According to ML-DFT (r2SCAN), the (21-34) Y8TiN6 surface in R-3 has a specific surface energy of 1.14 J/m^2.
According to ML-r2SCAN+rVV10, ordered Mg0.5Hg0.5Te in I-42d (temperature: 300) has a Tr(κL)/3 of the isotopically pure material at 300 K (BTE, r2SCAN functional) of 0.74 W/(m K).
According to ML-r2SCAN+rVV10, Co (10-10)/single-layer arsenene has an unrelaxed work of separation W_sep of 2.03 J/m^2.
According to ML-r2SCAN+rVV10, a Ti (10-10)/Ba2NF (10-14) junction (remark: this method failed a lab check) has an ideal work of separation of 2.14 J/m^2.
According to ML-r2SCAN+rVV10 with HSE06 band edges, the V_{Fe} defect in FeH4Rh3Se8 in P2 (in the growth that favours it most) (remark: further charges may be stable) has a ΔHf (EF = E_VBM + Eg/2) of 0.92 eV.
According to ML-DFT (r2SCAN), Cu2Au2In in P2/m has a shear modulus of elasticity of 24.6 GPa.
According to ML-DFT (r2SCAN), a neutral La vacancy in LaZnGa in P63mc (La-rich) has an energy of formation of 3.38 eV.
At the ML-r2SCAN with HSE06's shift level, amorphous Ca67Ni33 oxide (remark: a learned potential made the glass; this method failed a lab check) shows a predicted Tauc gap energy ET of 3.94 eV.